Task: estimate the ML-r2SCAN+rVV10 result for Ru(0001) on TaB(101) (CrB structure) (remark: this method failed a lab check).
Answer: ideal work of separation (W_sep) 4.97 J/m^2

Task: estimate the ML-r²SCAN result for La3Co2Ni7 (R-3m).
Answer: predicted band gap E_g 0.00 eV

Task: estimate the ML-HSE result for NaZnAs (P4/nmm).
Answer: predicted band gap E_g 1.15 eV

Task: estimate the ML-r²SCAN result for the Ti5V5Zn3B7 (11-1) surface (C2).
Answer: workfunction 4.00 eV

Q: What does ML-r2SCAN+U give for AlMo2O4 (I41/amd)?
A: The K_0 is 191 GPa.

Task: estimate the ML-r²SCAN result for a crystalline Tc3Mo/amorphous ZrO2 stack, with 7 interfacial O atoms per nm² (remark: a learned potential made the glass; this method failed a lab check).
Answer: effective work function of the metal on the dielectric 4.74 eV

Q: What does ML-r²SCAN give for the WB2/Ge(001) interface?
A: The interface energy is 1.83 J/m^2.

Task: estimate the ML-r2SCAN+rVV10 result for a-Si–Te–Se (27 at.% Si, 65 at.% Te and 8 at.% Se) (remark: a learned potential made the glass).
Answer: Young's modulus E 15.5 GPa